GdGeSbO6 [P312]
functional: ML-hybrid DFT (HSE06)
predicted energy gap: 5.43 eV

BaMoNiP2 [I-4m2]
functional: ML-hybrid DFT (HSE06)
predicted energy gap: 0.00 eV

K2Li4Fe2O5 [P4_2/mnm]
functional: ML-hybrid DFT (HSE06)
predicted energy gap: 3.29 eV

Na2B12H12 [P21/c]
functional: ML-hybrid DFT (HSE06)
predicted energy gap: 6.84 eV

CdGa2Se3 [Pmma]
functional: ML-GW (G₀W₀@HSE06)
predicted energy gap: 2.11 eV

Li2InGaGeF10 [P312]
functional: ML-hybrid DFT (HSE06)
predicted energy gap: 5.18 eV

LiEr2(SO4)2F3 [Imm2]
functional: ML-hybrid DFT (HSE06)
remark: 4f levels left out
predicted energy gap: 8.22 eV

Na2Y3(TeO3)4Cl3 [C2/c]
functional: ML-hybrid DFT (HSE06)
predicted energy gap: 4.76 eV

C6H9BrN4O [P-1]
functional: ML-hybrid DFT (HSE06)
predicted energy gap: 4.10 eV

LaNbF8 [P21]
functional: ML-HSE06+D3
predicted energy gap: 6.85 eV

PaVI6 [C2/m]
functional: ML-hybrid DFT (HSE06)
predicted energy gap: 2.25 eV

Zn4SeS3 [R3m]
functional: ML-HSE06+D3
predicted energy gap: 2.79 eV

LiGaGe2Se4 [P1]
functional: ML-hybrid DFT (HSE06)
predicted energy gap: 1.76 eV

Zr3TiO8 [Fmm2]
functional: ML-PBE0
predicted energy gap: 5.76 eV

TeCuBi [P-6m2]
functional: ML-hybrid DFT (HSE06)
predicted energy gap: 0.00 eV

Sr6SnCo5Si6O24 [P1]
functional: ML-hybrid DFT (HSE06)
predicted energy gap: 3.09 eV

(GdS)(CS2)(AlF4) [P-1]
functional: ML-hybrid DFT (HSE06)
predicted energy gap: 2.99 eV

Ca2MgTeO6 [I4/m]
functional: ML-DD-RSH-CAM with spin-orbit coupling
predicted energy gap: 6.85 eV

GdNdWS6 [Pna2_1]
functional: ML-hybrid DFT (HSE06)
remark: 4f levels left out
predicted energy gap: 1.53 eV

ZnMnP2O7 [Cm]
functional: ML-hybrid DFT (HSE06)
predicted energy gap: 5.00 eV

Al8SbAs7 [Pmm2]
functional: ML-hybrid DFT (HSE06)
predicted energy gap: 1.63 eV

C12H14FNb5O2S [P-1]
functional: ML-hybrid DFT (HSE06)
predicted energy gap: 1.96 eV

La3GaNiBTe7S [P-1]
functional: ML-hybrid DFT (HSE06)
predicted energy gap: 1.19 eV

C24H26Br2SrN4O16 [P-1]
functional: ML-hybrid DFT (HSE06)
predicted energy gap: 3.43 eV

CaTb2Se4 [Cmcm]
functional: ML-hybrid DFT (HSE06)
remark: 4f levels left out
predicted energy gap: 1.60 eV

Na2SrCdAs2 [Pmc2_1]
functional: ML-hybrid DFT (HSE06)
predicted energy gap: 0.77 eV

Si2Ge4SeS7 [C2/m]
functional: ML-hybrid DFT (HSE06)
predicted energy gap: 1.96 eV

RbNiF3 [R-3m]
functional: ML-hybrid DFT (HSE06)
predicted energy gap: 6.22 eV

Na6ThTeSe2O2 [Fmm2]
functional: ML-hybrid DFT (HSE06)
predicted energy gap: 3.07 eV

MnV2O4 [I41/a]
functional: ML-hybrid DFT (HSE06)
predicted energy gap: 2.55 eV

NH4NaSO4 [Pna2_1]
functional: ML-hybrid DFT (HSE06)
predicted energy gap: 6.97 eV

C10H14N2O4Se [P2_1]
functional: ML-hybrid DFT (HSE06)
predicted energy gap: 4.58 eV